Estimated by a model fitted to DFT

P63/mmc Cd(0001) on F-43m CdTe(111)A
functional: estimated r²SCAN+rVV10
remark: this method failed a lab check: work of separation
work of separation: 0.5 J/m²